Calculated results with some random noise added

compound & space group & case & theory & remark & result \\
\hline
cubic BN & - & Be_B-V_B pair & approximate HSE06 & Be_B–v_B can rearrange into a lower defect & binding energy of the neutral pair 0.84 eV \\
Si3N4 & P63/m & mobile interstitial Ti in the +2 charge state, β-phase, unpaired electrons: 2 & approximate HSE06 & - & hopping barrier for long-range diffusion (along [0 0 1]) 0.86 eV \\
α-Al2O3 & - & complex of Mg on the Al site and a H_i interstitial & approximate HSE06 & - & 0/-2 ionization level above the VBM 5.44 eV \\
wurtzite AlN & P63mc & nearest-neighbour pair of C on the N sublattice and the Zn_Al substitutional defect & approximate HSE06 & C_N–Zn_Al(+3) has rearranged away from the named sites & association energy for C_N(+3) + Zn_Al(0) → C_N–Zn_Al(+3) 3.5 eV \\
C & Fd-3m & 1NN complex of a single Ge atom replacing C with Be on the C sublattice & approximate HSE06 & - & (-1/-2) level measured from the valence band maximum 4.02 eV \\
β-Ga2O3 & - & C at a site normally held by O in the first coordination shell of Mg substituting for Ga & approximate HSE06 & - & fixed-charge binding energy (q = -1) -1.28 eV \\
monoclinic ZrO2 & - & Cr in interstitial configuration carrying total charge +3, unpaired electrons: 3 & approximate HSE06 & - & migration energy (along [1 0 1]) 1.9 eV \\
silicon & - & complex of Au in place of one Si atom and a Na atom at an interstitial site & approximate HSE06 & - & -1/-2 charge-state transition energy above the VBM 1.37 eV \\
GaN & P63mc & Cr(i) in charge state +3, wurtzite, unpaired electrons: 3 & approximate r2SCAN & - & migration barrier (within the (0 0 1) plane) 1.63 eV \\
zinc-blende ZnS & - & diffusing W interstitials carrying total charge 0 & approximate r2SCAN & The program warned of excitonic_instability at the lowest form or on the highest hop, so an electronic state may not be the lowest; At the highest saddle the closed shell isn't the lowest electronic state; If the spin changes on the way, to 4 unpaired electrons, the barrier in r2SCAN could be as low as 0.61 eV; If the spin changes on the way, to 4 unpaired electrons, the barrier in HSE06 could be as low as 0.64 eV; If the spin changes on the way, to 2 unpaired electrons, the barrier in r2SCAN in the smaller cell could be as low as 0.98 eV & migration enthalpy (in all three dimensions) 1.45 eV \\
ferroelectric orthorhombic HfO2 & - & La_Hf-La_Hf complex & approximate HSE06 & the host may rearrange around La_Hf–La_Hf(+2); the host may rearrange around La_Hf(+1) & complex binding energy for total charge +2 0.28 eV \\
4H-SiC & - & O_C substitution paired with a P_Si substitution & approximate HSE06 & - & neutral binding energy 2.09 eV \\
α-quartz SiO2 & - & vacant O site beside Ge in place of one Si atom & approximate HSE06 & the host may rearrange around Ge_Si–v_O(-2) & position of the -1/-2 level above the VBM 7.6 eV \\
zinc-blende CdTe & F-43m & Ag on the Cd sublattice and the Na_Cd substitutional defect side by side & approximate HSE06 & - & pair binding energy for a Fermi level at the conduction band's bottom -0.27 eV \\
Hf0.5Zr0.5O2 in hafnia's polar orthorhombic form, with Hf and Zr in alternate (001) planes & - & magnesium at a hafnium site beside a C_O substitution & approximate HSE06 & the host may rearrange around C_O–Mg_Hf(+4); C_O–Mg_Hf(+4) may not be converged & +4/+2 ionization level above the VBM 2.15 eV \\
zinc-blende SiGe & F-43m & vacant Si site next to a H_i interstitial, an ordered alloy & approximate HSE06 & - & binding energy (attraction positive) for v_Si(-1) + H_i(+1) → v_Si–H_i(0) 1.81 eV \\